These calculated values have been blurred a little, so none is exact.

We consider a bilayer with GeH on top of MoSSe, for which the approximate r2SCAN+rVV10 with HSE06 band edges CBO (GeH relative to MoSSe) is about 0.61 eV.
Based on approximate HSE06, the E$_b$ (neutral defects, positive means attraction) for a nearest-neighbor Ca$_\text{Zr}$–Si$_\text{Zr}$ pair in baddeleyite (ZrO$_2$) (remark: the host may rearrange around Ca_Zr–Si_Zr(0); the host may rearrange around Ca_Zr(0)) is estimated at about 1.14 eV.
The approximate r2SCAN functional places the energy of segregation to the interface from within GaAs for Zn replacing Ga or In at the interface of In$_{0.25}$Ga$_{0.75}$As grown on GaAs(001) (1.56×10¹⁴/cm²) at about -0.23 eV.
The entry for Zn on Ga's site next to a vacancy of In in InGaZnO4 (P2/m, an ordered alloy) (remark: Zn_Ga–v_In can rearrange into a lower defect) records the approximate r2SCAN E$_b$ ((Zn$_\text{Ga}$-V$_\text{In}$)$^{-3}$ formed from Zn$_\text{Ga}^{-1}$ + V$_\text{In}^{-2}$, positive means attraction) as -0.8 eV.
Based on approximate HSE06, the metastable (+1/0) level relative to the valence band maximum for a nearest-neighbor V$_\text{Te}$–V$_\text{Te}$ pair in CdTe is estimated at about 1.16 eV.
Checked the approximate r2SCAN+rVV10 with HSE06 band edges VBO (ZnTe relative to RbH) for RbH (100) (Fm$\bar{3}$m) covered by ZnTe (100) (F$\bar{4}$3m) and got 1.66 eV.
With approximate HSE06, the E$_b$ (Fermi energy at the valence band edge, positive means attraction) for a nearest-neighbor S$_\text{As}$–Sn$_\text{In}$ pair in CuAu-I ordered InGaAs$_2$ (chemically ordered alloy) is about -0.46 eV.
We consider Al on Si's site next to interstitial C in diamond cubic Si (Fd-3m) (remark: Al_Si–C_i can rearrange into a lower defect), for which the approximate HSE06 E$_b$ (neutral defects, positive means attraction) is about 1.1 eV.
Going by approximate r2SCAN+rVV10 with HSE06 band edges, the VBO (GeI$_2$ relative to BiOI) for a bilayer with BiOI on top of GeI$_2$ (remark: this method failed a lab check: barrier for holes) should be 1.1 eV.
Turning to vacancy-mediated Ta diffusion on the Co sublattice in hcp Co, the approximate r2SCAN energy of the highest-lying transition state in which the impurity atom moves amounts to about 0.26 eV.
If approximate r2SCAN is used for vacancy-mediated Ti diffusion on the Ni sublattice in Ni, the resulting vacancy formation energy is 1.7 eV.
Next is Ir (111)/La-terminated La$_2$SiO$_5$ (010), where approximate r2SCAN+rVV10 with HSE06 band edges puts the n-type barrier height at about 2.91 eV.
Going by approximate HSE06, the (+1/0) level's depth below the conduction band minimum for a nearest-neighbor V$_\text{Al}$–H$_\text{i}$ pair in AlAs (remark: v_Al–H_i can rearrange into a lower defect) should be about 1.99 eV.
For a system consisting of the La$_\text{Hf}$ defect in HfSiO$_4$ (I4$_1$/amd, no. 141), the approximate PBE0 (+1/0) level relative to the valence band maximum is 0.56 eV.
What does approximate r2SCAN+rVV10 with HSE06 band edges give for the CBO (CaCd$_2$Sb$_2$ relative to InSe) of P-3m1 CaCd2Sb2(0001) on P63/mmc InSe(0001)? about 1.2 eV.
